# A fitted model's guesses for real and hypothetical materials (not simulated directly)

Calculations on SbCoO3 (P1) with ML-HSE yield an estimated bandgap of 2.92 eV.
Calculations on Ca2Sn3O8 (P6_3mc) with ML-HSE yield an estimated bandgap of 3.94 eV.